Rough figures, taken from calculations and perturbed at random

approximate HSE06 gives the Al-on-Hf substitution in the first coordination shell of Ta on the Hf sublattice in HfO2 (Pca21) a transition level above valence band (0/-1) of 5.23 eV.